CaGaF5 (P2_1/c), at a temperature of 300 K; ML-r²SCAN; tunnelling percent of conductivity 34.2
CuBi3WO9 (P1), at a temperature of 300 K; ML-r²SCAN; tunnelling percent of conductivity 30.7
Y3In2W5N15 (C2/m), at a temperature of 300 K; ML-r²SCAN; tunnelling percent of conductivity 6.5
LaCO2N (Pnma), at a temperature of 300 K; ML-r²SCAN; tunnelling percent of conductivity 12.5
YSiSe3 (P21/c), at 300 K; ML-r²SCAN; tunnelling percent of conductivity 35.6
K5CaGa2Sb5 (C2/c), at a temperature of 300 K; ML-r²SCAN; tunnelling percent of conductivity 21.0
Ca2V2O7 (C2/m), at 300 K; ML-r²SCAN; tunnelling percent of conductivity 12.8
HfZrTiO6 (Cm), at a temperature of 300 K; ML-r²SCAN+rVV10; tunnelling percent of conductivity 18.0